Estimates, from a fitted model

For each compound: ML-estimated elastic modulus [GPa]; ML-estimated thermal conductivity [W/(m K)]
GdFe 80, 10.2
NbAs0.4Cr1.6 265, 8.0
Na3Se2 35.7, 1.64
Sr6AgHg4 35.7, 12.4
V2Si0.7735Ge0.1365C 308, 24.5
SnCa2H2O5 106, 4.40
Ca3H2NI (P-1) 69, 2.23
SnZnMnS4 68, 1.93
ReTaBa2O6 220, 4.48
MgMnN1.6O0.4 (R-3m) 211, 8.1
Zr2Al0.6Sn0.4Os (P63/mmc) 184, 8.7
Na2Dy9Mg3Si5 86, 1.50
Cu3YSr2S7 78, 1.06
ZrRu0.85Co0.15 192, 48.0
Si3Sn2 103, 26.5
CrP0.097N0.873 404, 8.2